# Surrogate-model predictions (not first-principles results)

Calculations on Na2PbZnO4 [P2/m] with ML-DFT (r2SCAN) yield a CBM effective mass of 0.32 mₑ.

Calculations on CsLiPd2F6 [R3] with ML-DFT (r2SCAN) yield a CBM effective mass of 7.0 mₑ.

With ML-DFT (r2SCAN), we obtain for disodium peroxide [P-62m] a CBM effective mass of 0.65 mₑ.

With ML-DFT (r2SCAN), we obtain for K3Sr6AgO8 [Ibam] a CBM effective mass of 0.66 mₑ.

Calculations on RbPrSeBr2 [Pnma] with ML-r²SCAN+rVV10 yield a CBM effective mass of 1.03 mₑ.

Calculations on dicalcium diarsenate [C2/m] with ML-DFT (r2SCAN) yield a CBM effective mass of 0.52 mₑ.

Calculations on Ca2Sn2As3P [I-42d] with ML-DFT (r2SCAN) yield a CBM effective mass of 0.232 mₑ.

With ML-DFT (r2SCAN), we obtain for Li2Zn(CO3)2 [R-3] a CBM effective mass of 0.99 mₑ.

Calculations on Ba4TaTeIr2O12 [P-1] with ML-DFT (r2SCAN) yield a CBM effective mass of 4.2 mₑ.

With ML-r²SCAN+U, we obtain for CuPdPt2O7 [P-1] a CBM effective mass of 2.9 mₑ.

Calculations on Ba8La15TiO32 [C2/m] with ML-DFT (r2SCAN) yield a CBM effective mass of 1.02 mₑ.

With ML-HSE06 with spin-orbit coupling where it matters, we obtain for BiHgSbS4 [C2/m] a CBM effective mass of 0.37 mₑ.